ML estimates (not simulated directly):

Within ML-r²SCAN+U, CH<sub>7</sub>ClCuN<sub>2</sub>O<sub>6</sub> (#62) (temperature: 300 K) is found to have a heat-capacity-weighted phonon–phonon linewidth in per cent of frequency of 6.9.
Within ML-r²SCAN+rVV10, AgInTeSe (#9) (temperature: 300 K) is found to have a heat-capacity-weighted phonon–phonon linewidth in per cent of frequency of 5.6.
Within ML-r²SCAN+rVV10, CdAl<sub>2</sub>Se<sub>4</sub> (#58) (temperature: 300 K) is found to have a heat-capacity-weighted phonon–phonon linewidth in per cent of frequency of 1.4.
Within ML-DFT-r2SCAN, Ca<sub>3</sub>LaAs<sub>3</sub> (#198) (temperature: 300 K) is found to have a heat-capacity-weighted phonon–phonon linewidth in per cent of frequency of 1.4.
Within ML-r²SCAN+U, Ba<sub>2</sub>CuIrO<sub>6</sub> (#87) (temperature: 300 K) is found to have a heat-capacity-weighted phonon–phonon linewidth in per cent of frequency of 3.1.
CuMo<sub>3</sub>(PO<sub>4</sub>)<sub>6</sub> (#146) (temperature: 300 K) was studied in ML-DFT-r2SCAN, where its heat-capacity-weighted phonon–phonon linewidth in per cent of frequency equals 3.7.
SrBaLi2P2 (P-3m1) (at 300 K) was studied in ML-DFT-r2SCAN, where its heat-capacity-weighted phonon–phonon linewidth in per cent of frequency equals 2.6.
K<sub>2</sub>RbNaOsO<sub>6</sub> (#167) (temperature: 300 K) was studied in ML-DFT-r2SCAN, where its heat-capacity-weighted phonon–phonon linewidth in per cent of frequency equals 5.2.
YN<sub>5</sub> (#11) (temperature: 300 K) was studied in ML-DFT-r2SCAN, where its heat-capacity-weighted phonon–phonon linewidth in per cent of frequency equals 3.7.
PrBi<sub>3</sub>Fe<sub>4</sub>O<sub>12</sub> (#204) (temperature: 300 K) was studied in ML-r²SCAN+U, where its heat-capacity-weighted phonon–phonon linewidth in per cent of frequency equals 4.1.
ZrTi2Fe6O12 (Pa-3) (at 300 K) was studied in ML-r²SCAN+U, where its heat-capacity-weighted phonon–phonon linewidth in per cent of frequency equals 3.1.
Within ML-DFT-r2SCAN, Ca<sub>2</sub>LaTiSi<sub>2</sub>O<sub>9</sub>F (#1) (temperature: 300 K) is found to have a heat-capacity-weighted phonon–phonon linewidth in per cent of frequency of 3.8.